Surrogate-model predictions

alpha-quartz SiO2, nearest-neighbour configuration of a vacant Si site and substitutional Al on the Si site / surrogate HSE06 / binding energy (positive if they attract) (Al_Si(-1) + v_Si(0) → Al_Si–v_Si(-1)): 0.98 eV